Estimated by a model fitted to DFT

At the estimated r²SCAN+rVV10 level, the R-3m KLaO2(10-14)/Cmc21 K2S3(010) interface shows a work of separation per unit area of 0.6 J m⁻².
According to estimated r²SCAN+rVV10, NiAl(110) on NbSi2(0001) (C40 structure) (remark: this method has passed no lab check, and failed one on pairs that react) has an interface separation energy of 3.46 J m⁻².
At the estimated r²SCAN+rVV10 level, the P6/mmm ThNi2(0001)/Fd-3m Bi2Ir2O7(111) interface shows a work of separation per unit area of 4.58 J m⁻².
At the estimated r²SCAN+rVV10 level, P21/m MoTe2(001) on Pm-3m ScPt(110) shows a work of separation per unit area of 1.29 J m⁻².
According to estimated r²SCAN+rVV10, the Pm-3m LaB6(111)/P63/mmc Pt2B(10-10) interface has a work of separation per unit area of 2.43 J m⁻².
At the estimated r²SCAN+rVV10 level, the Fm-3m Au(100)/P63/mcm Ti5Si3(10-10) interface shows a work of separation per unit area of 3.85 J m⁻².
At the estimated r²SCAN+rVV10 level, the I222 Ag2BaSnS4(100)/Fm-3m SrF2(111) interface shows a work of separation per unit area of 0.45 J m⁻².
According to estimated r²SCAN+rVV10, the Pm-3m LaB6(111)/P63/mmc Tl(0001) interface has a work of separation per unit area of 0.85 J m⁻².
At the estimated r²SCAN+rVV10 level, the Pm-3m YB6(111)/P-6m2 MoC(11-20) interface shows a work of separation per unit area of 3.36 J m⁻².
According to estimated r²SCAN+rVV10, the R-3m NaYS2(0001)/P4/nmm BaHI(001) interface has a work of separation per unit area of 0.19 J m⁻².
According to estimated r²SCAN+rVV10, Fm-3m Pd(110) on P63mc CdS(11-20) (remark: this method failed a lab check: work of separation) has a work of separation per unit area of 1.96 J m⁻².
According to estimated r²SCAN+rVV10, the Fd-3m CoAl2O4(100)/Pnma SrZrO3(101) interface has a work of separation per unit area of 2.5 J m⁻².